Surrogate-model predictions for real and hypothetical materials

Crystal; Method; Remark; n-type Schottky barrier [eV]
B2 HoRh (110) on top of triclinic HfZrO4 (101) [baddeleyite (-101)]; ML-r2SCAN+rVV10 with HSE06 band edges; "this method failed a lab check; 4f levels left out"; 1.02
tetragonal ZrAl3 (001) on top of InSe (0001) [P63/mmc]; ML-r2SCAN+rVV10 with HSE06 band edges; this method failed a lab check; 0.30